Estimates for ideal, clean interfaces

surrogate r2SCAN+rVV10 run on P-6m2 WN(10-10) on F-43m InSb(100) (remark: this method failed a lab check: work of separation) finished: separation work = 0.61 J m-2
surrogate r2SCAN+rVV10 run on tetragonal TiH₂(112)/hexagonal Be(0001) interface finished: separation work = 2.38 J m-2
surrogate r2SCAN+rVV10 run on F-43m ScPtSb(100) on F-43m YNiSb(100) finished: separation work = 2.25 J m-2
surrogate r2SCAN+rVV10 run on hexagonal SrCuAs(101̄0)/tetragonal Sr₂ZnN₂(001) interface finished: separation work = 1 J m-2
surrogate r2SCAN+rVV10 run on F-43m InAs(100) on I4/m Ba2CaWO6(001) finished: separation work = 1.26 J m-2
surrogate r2SCAN+rVV10 run on hexagonal NdGa₂(101̄1)/α-Al(111) interface finished: separation work = 1.9 J m-2
surrogate r2SCAN+rVV10 run on orthorhombic ScGe(111)/orthorhombic Ag₂O₃(110) interface (remark: this method failed a lab check: work of separation) finished: separation work = 6.19 J m-2
surrogate r2SCAN+rVV10 run on P63/mmc V2GaC(0001) on Fd-3m Pd13Te3(111) finished: separation work = 4.01 J m-2
surrogate r2SCAN+rVV10 run on hexagonal YCu₅(112̄1)/tetragonal Nb₄N₅(100) interface finished: separation work = 2.31 J m-2
surrogate r2SCAN+rVV10 run on cubic ScPt₃(100)/tetragonal CsN₃(100) interface (remark: this method failed a lab check: work of separation) finished: separation work = 0.88 J m-2
surrogate r2SCAN+rVV10 run on rhombohedral Y₂C(101̄4)/hexagonal Ti(101̄1) interface finished: separation work = 2.43 J m-2
surrogate r2SCAN+rVV10 run on Ag(111)/BaO(110) (remark: this method failed a lab check: a work of adhesion's change between two substrates) finished: ideal work of separation (W_sep) = 0.78 J m-2